Machine-learning estimates, not calculations

cubic YZn(100) on a monoclinic SrBi2O4(100) substrate
functional: surrogate r²SCAN+rVV10
remark: this method failed a lab check: work of separation
interface separation energy: 2.5 J m-2

tetragonal SrGa4(112) on a cubic BaF2(110) substrate
functional: surrogate r²SCAN+rVV10
remark: this method failed a lab check: work of separation
interface separation energy: 0.6 J m-2

Zn(0001) on top of MgWO4(−111)
functional: surrogate r²SCAN+rVV10
remark: this method failed a lab check: a work of adhesion's change between two substrates
work of interfacial separation per unit area: 0.4 J m-2

Pt(001) on top of ZnAl2O4(001)
functional: surrogate r²SCAN+rVV10
remark: this method failed a lab check: a work of adhesion's change between two substrates
work of interfacial separation per unit area: 1.6 J m-2

hexagonal CuS(0001) on a tetragonal Cr5B3(112) substrate
functional: surrogate r²SCAN+rVV10
interface separation energy: 4.1 J m-2

hexagonal Ta2GaC(0001) on an orthorhombic Pd7Se4(110) substrate
functional: surrogate r²SCAN+rVV10
interface separation energy: 4.2 J m-2

cubic SrHg(110) on a cubic Sr3SnO(100) substrate
functional: surrogate r²SCAN+rVV10
interface separation energy: 1.2 J m-2

hexagonal Tb(10-11) on a rhombohedral Ti5Al2C3(0001) substrate
functional: surrogate r²SCAN+rVV10
interface separation energy: 2.8 J m-2

cubic Rh(100) on an orthorhombic YSi(111) substrate
functional: surrogate r²SCAN+rVV10
interface separation energy: 4.2 J m-2

orthorhombic KAuO2(001) on a rhombohedral NaInSe2(01-12) substrate
functional: surrogate r²SCAN+rVV10
interface separation energy: 0.3 J m-2

cubic InAs(110) on an orthorhombic LaGaO3(001) substrate
functional: surrogate r²SCAN+rVV10
interface separation energy: 0.8 J m-2

orthorhombic GeSe(100) on a monoclinic MgWO4(010) substrate
functional: surrogate r²SCAN+rVV10
interface separation energy: 0.3 J m-2

cubic YPt2(111) on a cubic KH(100) substrate
functional: surrogate r²SCAN+rVV10
remark: this method failed a lab check: work of separation
interface separation energy: 1 J m-2

cubic Co(111) on a hexagonal FeSn(20-21) substrate
functional: surrogate r²SCAN+rVV10
interface separation energy: 3.2 J m-2

hexagonal YCu5(0001) on an orthorhombic Cu3Al(001) substrate
functional: surrogate r²SCAN+rVV10
interface separation energy: 3.3 J m-2

tetragonal InBi(001) on an orthorhombic FeAl6(111) substrate
functional: surrogate r²SCAN+rVV10
interface separation energy: 0.9 J m-2